ML-HSE06 hybrid DFT gives orthorhombic Ba2AgBiTi4O12 (160) (Amm2) (from the bulk band edges) an ionisation energy of 6.41 eV.
ML-r2SCAN meta-GGA predicts that cubic Zr3ZnC (310) (Pm-3m) has a work function Φ of 3.37 eV.
ML-r2SCAN+rVV10 gives monoclinic Gd4OsCl4 (110) (C2/c) a surface energy per unit area of 0.55 J/m².
ML-r2SCAN with hybrid band edges gives amorphous Hf0.8Y0.2O1.9 on InGaAs2 (remark: a learned potential made the glass; this method failed a lab check) a conduction band offset (Hf0.8Y0.2O1.9 relative to InGaAs2) of 2.87 eV.
ML-r2SCAN+rVV10 predicts that monoclinic Zr3Zn4Cd8Cu2Pd2 (C2/m) has a G-modulus of 40.1 GPa.
ML-r2SCAN meta-GGA gives BeTe(110) contacted by Cr an energy per unit interface area of 2.01 J/m².
ML-r2SCAN meta-GGA predicts that rhombohedral NaVP2 (0001) (R-3m) has a surface energy per unit area of 0.56 J/m².
ML-r2SCAN meta-GGA predicts that tetragonal BaSr3Ni18Te2 (P4/mmm) has a plasma frequency ωp of 2.48 eV.
ML-r2SCAN meta-GGA gives trigonal SrGeTeO6 (P312) (T = 300 K) an isotopically pure κph of 10.2 W m-1 K-1.
ML-r2SCAN meta-GGA predicts that hexagonal ZrNi6Si4 (P-6m2) has a predicted band gap of 0.00 eV.
ML-r2SCAN+rVV10 predicts that triclinic CsSrVO4 (010) (P1) has an ionisation energy of 5.04 eV.
ML-r2SCAN meta-GGA gives orthorhombic Zr8Sc4In3S11 (P2221) an intrinsic resistivity at 300 K of 89 μΩ·cm.
ML-r2SCAN meta-GGA gives orthorhombic LiEuPS4 (Pmm2) a me* of 1.06 m₀.
ML-r2SCAN meta-GGA gives monoclinic Cs3KRe2O6 (C2/m) a r2SCAN high-frequency relative permittivity of 3.58.
ML-r2SCAN+rVV10 predicts that monoclinic As2O5 (10-2) (P21/c) has an ionisation energy of 8.89 eV.
ML-r2SCAN meta-GGA predicts that orthorhombic Tm2Nb3Ge5 (101) (Ibam) has a work function Φ of 4.12 eV.
ML-r2SCAN meta-GGA gives triclinic Y2Si2O7 (100) (P-1) an ionisation energy of 7.10 eV.
ML-r2SCAN meta-GGA gives tetragonal ScPt4 (121) (I4/m) a NH3 adsorption energy using the regularized-restored SCAN (r²SCAN) functional of -1.29 eV.
ML-r2SCAN meta-GGA predicts that rhombohedral Sc4Au2GaIn (R-3m) has a plasma frequency ωp of 3.52 eV.
ML-r2SCAN+rVV10 with HSE06 band edges predicts that the single-layer PtS2/TaS2 interface (remark: this method failed a lab check) has a Schottky barrier to the conduction band of 1.71 eV.
ML-r2SCAN+rVV10 predicts that Ge34Te32Sb34 glass (remark: a learned potential made the glass) has an E of 31.6 GPa.
ML-r2SCAN meta-GGA predicts that the (100) surface of Sc2HfGaC (P4/mmm) has a surface energy per unit area of 1.68 J/m².
ML-r2SCAN meta-GGA gives Sb in the Cu matrix (T = 800 K) a ΔG_seg at grain boundaries of -0.71 eV.
ML-HSE06 hybrid DFT predicts that triclinic Bi4Ge5OsO18 (P1) has an optical dielectric constant of 3.99.
ML-r2SCAN meta-GGA gives Cr4Ga3Hg2Pt6S20 (Cmc21) a predicted band gap of 0.00 eV.
ML-r2SCAN meta-GGA gives Hf2Co3Pd4 (C2) an E_f of -0.42 eV per atom.
ML-HSE06 + SOC gives the junction between Al0.9375Ga0.0625As0.9375Sb0.0625 and GaAs0.625Sb0.375 grown on InP(001) (remark: this method failed a lab check) a band offset VBM(Al0.9375Ga0.0625As0.9375Sb0.0625) − VBM(GaAs0.625Sb0.375) of -0.66 eV.
ML-r2SCAN+rVV10 gives La35Sb8Zr39Se18 glass (remark: a learned potential made the glass) a density (d) of 6.29 g/cm³.
ML-r2SCAN meta-GGA gives trigonal Sr2GdC2N4F3 (01-12) (P-3m1) a surface energy per unit area of 0.52 J/m².
ML-r2SCAN+rVV10 predicts that 89.5GeO2–10.5Al2O3 glass (mol%) (remark: a learned potential made the glass) has an E of 52.3 GPa.
ML-r2SCAN meta-GGA predicts that triclinic Zr2Ru7O18 (P-1) has a bulk modulus K of 218 GPa.
ML-r2SCAN+rVV10 gives Cu2TeS3 (Ima2) a direction-averaged coefficient of linear thermal expansion (CLTE) at room temperature of 13.4 ppm/°C.